| formula | space group | case | functional | remark | result |
|---|---|---|---|---|---|
| trigonal Ca2In4Ga13Sn3 | P-3m1, no. 164 | - | ML-DFT (r2SCAN) | - | predicted band gap 0.00 eV |
| Ag(111)/VP(10-10) stack | - | - | ML-r²SCAN+rVV10 | this method failed a lab check | work of separation 1.80 J/m² |
| In0.875Al0.125As0.8125P0.1875–InxAl1−xAs (x = 0.0625) heterointerface, coherently strained to (001)-oriented InP | - | - | ML-HSE06 with spin–orbit coupling | this method failed a lab check | electron barrier from the first layer into the second 0.59 eV |
| rhombohedral Ba3N2 | R-3, no. 148 | - | ML-DFT (r2SCAN) | - | predicted band gap 0.19 eV |
| InN–AlxGa1−xN (x = 0.4375) heterointerface, coherently strained to (0001)-oriented GaN | - | - | ML-HSE06 with spin–orbit coupling | this method failed a lab check | hole barrier from the first layer into the second 1.10 eV |
| trigonal Zn2Cd3Ge3As10 | P321, no. 150 | As on the Ge site (As_Ge) | ML-DD-RSH-CAM | further charges may be stable | transition level above valence band (+1/0) 0.82 eV |
| cubic Mn | Pm-3n, no. 223 | Fe in dilute solid solution | ML-DFT (r2SCAN) | - | heat of solution from its element -0.05 eV |
| monoclinic SrAl4O7 | P2/m, no. 10 | (4 1 1) face | ML-DFT (r2SCAN) | - | surface energy 1.32 J/m2 |
| a-SiO2/a-HfO2 interface with Al–In oxide interlayer (cation ratio 50:50) | - | - | ML-DFT (r2SCAN) | a learned potential made the glass; this method failed a lab check; the HfO2 is largely crystalline | threshold shift -0.015 V |
| O-terminated diamond(100)–TiAl interface | - | - | ML-DFT (r2SCAN) | - | interface energy -5.28 J/m² |
| rhombohedral LaAlO3 | R-3c, no. 167 | N incorporated on the O sublattice (N_O) | ML-r²SCAN with HSE06 band edges | further charges may be stable | transition level above valence band (0/-1) 2.04 eV |
| MgCl2(0001)/ZrAl3(001) stack, coincidence cell 2 | - | - | ML-r²SCAN+rVV10 | this method failed a lab check | work of separation 0.26 J/m² |
| monoclinic Bi3SbSe6 | P21/m, no. 11 | - | ML-r²SCAN+rVV10 | - | mean electron mass 0.29 m_e |
| BaAgAu2Zn | I-4m2 | - | ML-DFT (r2SCAN) | - | shear modulus 13.8 GPa |
| crystalline Ni3Tl on amorphous Al2O3 with 7 O/nm² between them | - | - | ML-DFT (r2SCAN) | a learned potential made the glass; this method failed a lab check | effective work function 5.61 eV |
| hexagonal Sc2Fe3Pt | P63/mmc, no. 194 | - | ML-DFT (r2SCAN) | - | plasma frequency 2.92 eV |
| tetragonal Ba5Au2Bi | I4/mcm, no. 140 | - | ML-DFT (r2SCAN) | - | plasma frequency 1.59 eV |
| orthorhombic SrMg4O5 | Pmmn, no. 59 | - | ML-DFT (r2SCAN) | - | shear modulus 80 GPa |
| Cr(110) on YF3(010) (β-YF3 structure) | - | - | ML-r²SCAN+rVV10 with HSE06 band edges | - | electron barrier 3.38 eV |
| monoclinic Nd24Zr11SnO60 | Pm, no. 6 | - | ML-hybrid DFT (HSE06) | 4f levels left out | predicted band gap 5.33 eV |
| Ba4InOsO8 | Cmmm | - | ML-hybrid DFT (HSE06) | - | predicted band gap 2.68 eV |
| orthorhombic SiAg3Te2Au31S17 | Cmc21, no. 36 | - | ML-r²SCAN+D4 | - | mean lattice thermal conductivity with one isotope of each element at 300 K by the Boltzmann equation in r2SCAN 0.48 W/(m K) |
| amorphous SiO2/HfO2 with an oxide layer of 50% La and 50% Tm | - | - | ML-DFT (r2SCAN) | a learned potential made the glass; this method failed a lab check; the HfO2 is largely crystalline | threshold shift -0.456 V |
| amorphous Ti56Zr21Ni23 | - | - | ML-DFT (r2SCAN) | a learned potential made the glass | formation energy -0.08 eV/atom |
| orthorhombic MgNiSi2 | Cmcm, no. 63 | - | ML-DFT (r2SCAN) | - | plasma frequency 5.43 eV |
| orthorhombic Zn(AsF6)F | Imma, no. 74 | - | ML-DFT (r2SCAN) | without LO-TO splitting | top optical phonon 767 cm-1 |
| titanium niobium silicon oxide glass (Nb/(Ti+Nb+Si) = 0.26, Si/(Ti+Nb+Si) = 0.23) | - | - | ML-r²SCAN+rVV10 | a learned potential made the glass | Young's modulus 86 GPa |
| rhombohedral Ti2In2N | R-3m, no. 166 | neutral N vacancy (V_N), under nitrogen-rich conditions | ML-r²SCAN+rVV10 | - | defect formation energy 4.16 eV |
| orthorhombic Na7CoNiO7 | Fmm2, no. 42 | - | ML-r²SCAN+U | - | hole mass 11.7 m_e |
| monoclinic BaLaF5 | C2/c, no. 15 | - | ML-hybrid DFT (HSE06) | - | predicted band gap 9.26 eV |
| amorphous Zn56Te44 oxide | - | - | ML-DFT (r2SCAN) | a learned potential made the glass | static dielectric constant 15.8 |